Machine-learning estimates for real and hypothetical materials:

We ran ML-r2SCAN+U on trigonal RaNiIrO₆ (space group #149) and found that its TD derived from the average phonon frequency is 705 K.